Predictions of a model fitted to DFT (not first-principles results)

Compound  Symmetry  System  Theory  Result
tetragonal CaGaC  P4/nmm, no. 129  -  ML-PBEsol  bulk elastic modulus 70 GPa
C16H9NO2S  P-1  (011) surface, from the bulk band edges  ML-HSE06  ionization energy 5.80 eV